formula  space group  case  method  remark  result
(110)-oriented Ca2Ni7Rh surface  No. 2  -  ML-GGA-PBEsol  -  work function Φ 3.46 eV
BiGaO3/SrTi0.75Zr0.25O3 heterostructure, strained to CaZrO3 (001)  -  -  an ML model of a dielectric-dependent hybrid+SOC  this method failed a lab check  Ev(BiGaO3) - Ev(SrZr0.25Ti0.75O3) 0.82 eV
CdCu3Ge3RuF24  P4/mmm  -  ML-r2SCAN and HSE06  -  low-frequency dielectric constant 5.63
CaSiN2  Pbca  S on N's site  ML-r2SCAN with HSE06 band edges  further charges may be stable  acceptor ionization energy (0/−1) 3.77 eV
KInSb4  No. 43  indium-on-potassium antisite, growth conditions giving the lowest defect formation energy  ML-r2SCAN+rVV10 with HSE06 band edges  further charges may be stable  E_form (EF at midgap) 0.99 eV
InSbAs3PO14  No. 8  nickel replacing indium  ML-HSE  further charges may be stable  trap level Et − Ev (+1/0) 0.28 eV
Pd5In3 on AlAs(001)  -  -  ML-r²SCAN  -  energy per unit interface area 0.76 J/m2
InSe monolayer contacted by HfSiS  -  -  ML-r2SCAN+rVV10  -  rigid work of separation 0.30 J/m2
monolayer GaS on Ta(111)  -  -  ML-r2SCAN+rVV10  -  rigid work of separation 5.84 J/m2
amorphous Te-Ge-Se-Sb (15 at.% Ge, 12 at.% Se and 7 at.% Sb, balance Te)  -  -  ML-r2SCAN+rVV10  a learned potential made the glass  Young's modulus of elasticity 19.1 GPa
ScAlO3  Pbca  (010) surface, from the bulk band edges  ML-r²SCAN  -  IP 6.79 eV
P4/mmm MnGa(001) deposited on Pmn2_1 Te2SO7(110), fit 3  -  -  ML-r2SCAN+rVV10 with HSE06 band edges  this method failed a lab check  Ec − EF at the interface 2.41 eV
Ni6V2W2O17  R32  -  ML-HSE  -  predicted E_gap 3.84 eV
Rh(111) on K-ended KMgF3(001) (cubic perovskite structure)  -  -  ML-r2SCAN+rVV10 with HSE06 band edges  -  Ec − EF at the interface 5.82 eV
ordered In0.5Al0.5N  No. 122  oxygen replacing nitrogen  ML-r2SCAN with HSE06 band edges  further charges may be stable  acceptor ionization energy (0/−1) 2.94 eV
Ca3Ga4C6  P6/mmm  Ga and Ca on each other's sites, charge: 0  ML-r²SCAN  -  energy cost of swapping two nearby atoms 3.67 eV